# Values estimated by a neural network for possibly hypothetical materials

[ML-r2SCAN meta-GGA] SnCaTe2S (11-20) [No. 148]: ionization energy = 5.5 eV
[an ML model of a dielectric-dependent hybrid + spin-orbit coupling] CaxPb1−xHfO3 (x = 0.5)/BaxCa1−xZrO3 (x = 0.5) interface on a (001) LaInO3 substrate (remark: this method failed a lab check): conduction band offset of the second layer with respect to the first layer = -0.3 eV
[ML-r2SCAN meta-GGA] In3Ni5BeGeAs2 [No. 70]: bulk modulus B_0 = 117 GPa
[an ML model of the study of adsorption in HSE06 (starting from r2SCAN's structures)] Ta4Be2N [I4/mmm], (100) surface: E_ads(H) from HSE06 = -1.1 eV
[ML-r2SCAN meta-GGA] NbZr2C3 [No. 194]: estimated bandgap = 0.0 eV
[ML-r2SCAN with HSE06 band edges] SnZnP2 [No. 122], Cu_Zn, in the growth that favours it most (remark: further charges may be stable): formation energy ΔE_f with the Fermi level at the center of the bandgap = 0.3 eV
[ML-r2SCAN+rVV10] cubic LaRh2(110) on top of tetragonal Ba3SiO5(112) (remark: this method failed a lab check): work of separation W_sep = 1.5 J/m2
[ML-r2SCAN meta-GGA] MgAg2SiSe2S2 [No. 5]: static relative permittivity = 8
[ML-r2SCAN meta-GGA] W2P (210) [No. 225]: electron work function = 4.5 eV
[ML-r2SCAN+rVV10] amorphous Ta45Al32Ge23 oxide (remark: a learned potential made the glass): density = 5.7 g cm⁻³
[ML-DFT (PBEsol)] ScSb2 [P4/mcc], (210) surface: electron work function = 4.4 eV
[ML-r2SCAN meta-GGA] RhMgScGe [No. 216]: estimated bandgap = 0.0 eV
[ML-r2SCAN+rVV10] amorphous Hf72Al12Ba13P3 oxide (remark: a learned potential made the glass): density = 7.9 g cm⁻³
[ML-r2SCAN+rVV10] 1L-PtS2/Ir(111): unrelaxed work of separation W_sep = 1.8 J/m2
[ML-r2SCAN meta-GGA] amorphous Ni48Hf31Co21 (at.%) (remark: a learned potential made the glass; the modulus is about 15% above a fully relaxed glass's): modulus of elasticity in tension = 122 GPa
[ML-r2SCAN meta-GGA] Si(110) covered by HfW2, with Ir segregated at the interface: interfacial energy σ = -0.1 J/m2
[an ML model of the study of a defect (r2SCAN, against HSE06's band edges)] VGaZn2N4 [No. 82], antisite vanadium on the nitrogen sublattice (remark: further charges may be stable): mid-gap defect formation energy in the most favourable chemical-potential limit = 4.6 eV
[ML-r2SCAN meta-GGA] Mo3Cr2O12 [No. 60], Cr_Mo + Mo_Cr antisite pair, charge: 0: energy cost of swapping two nearby atoms = 3.0 eV
[ML-DD-r2SCANH with spin-orbit coupling] Li2MgSi3Rh2Se6 [No. 123]: estimated bandgap = 0.6 eV
[ML-r2SCAN meta-GGA] amorphous Li10Sb10Te80 (at.%) (remark: a learned potential made the glass): static dielectric constant ε_0 = 38
[ML-r2SCAN+rVV10] 1L-ZrS2/WSi2(110): unrelaxed work of separation W_sep = 1.0 J/m2
[ML-r2SCAN meta-GGA] AlRh3 [No. 12], neutral V_Rh, Rh-rich: formation energy E_f = 1.6 eV
[ML-r2SCAN+rVV10 with HSE06 band edges] Fm-3m TiN(100) on Pnma SnS(100) (remark: this method failed a lab check): electron injection barrier = -0.1 eV
[ML-r2SCAN meta-GGA] amorphous SiO2/HfO2 with an oxide layer of 75% Pr and 25% Nb (remark: a learned potential made the glass; this method failed a lab check; the HfO2 is largely crystalline): threshold voltage shift = -0.46 V